crystal	space group	method	remark	result
a-Ge24Si20As14Te42	-	ML-HSE06	a learned potential made the glass	estimated band gap Eg excluding band-tail states 1.45 eV
Tb2Zr2GeO9	P321	ML-r2SCAN	-	modulus of elasticity in shear 58 GPa